Machine-learning estimates, not calculations

surrogate r2SCAN+rVV10 gives tetragonal BaNb4O6(100) with a tetragonal V3B2(110) overlayer a work of separation of 4.1 J/m².
surrogate r2SCAN+rVV10 predicts that monoclinic ZrS3(001) with an orthorhombic Zr2Se(110) overlayer (remark: this method failed a lab check: work of separation) has a work of separation of 2.7 J/m².